# Machine-learning estimates for real and hypothetical materials (not first-principles results)

Ti15CuPt2 (Pmm2) / ML-DFT (r2SCAN) / reflectance dip wavelength: 414 nm
Sc5Co4Ni (P4/mmm) / ML-DFT (r2SCAN) / reflectance dip wavelength: 570 nm
RhPt5Zn4 (P4/mmm) / ML-DFT (r2SCAN) / reflectance dip wavelength: 480 nm
CrB-type NdPt / ML-DFT (r2SCAN) / reflectance dip wavelength: 691 nm
Ho2Ga (P63/mmc) / ML-DFT (r2SCAN) / reflectance dip wavelength: 440 nm
ordered Ti0.8Zr0.2Ru (P4/mmm) / ML-DFT (r2SCAN) / reflectance dip wavelength: 519 nm
La2Zn3In7Ag19 (I41/amd) / ML-DFT (r2SCAN) / reflectance dip wavelength: 462 nm
Sr2Au4SnAs3 (P-4m2) / ML-DFT (r2SCAN) / reflectance dip wavelength: 583 nm
Co2Ag3 (P6_3/mmc) / ML-DFT (r2SCAN) / reflectance dip wavelength: 500 nm
IrZn2Sb (R-3m) / ML-r2SCAN+rVV10 / reflectance dip wavelength: 494 nm
Ti6IrAu (Pm-3) / ML-DFT (r2SCAN) / reflectance dip wavelength: 397 nm
ZrB2OsO2 (Cmmm) / ML-DFT (r2SCAN) / reflectance dip wavelength: 540 nm